Machine-learning estimates, not calculations

surrogate r2SCAN+rVV10 predicts that I4/mmm NbPd3(001) on C2/m Hf2Te(100) has a work of separation of 2.87 J/m². surrogate r2SCAN+rVV10 predicts that cubic LaAlO3 (110) covered by AlSb (110) has a work of separation of 1.18 J/m². surrogate r2SCAN+rVV10 gives Pd3B (110) covered by MoP (10-10) a work of separation of 2.88 J/m². surrogate r2SCAN+rVV10 predicts that As2Te3 (001) covered by Ni3Se2 (01-12) (remark: this method failed a lab check: work of separation) has a work of separation of 0.29 J/m².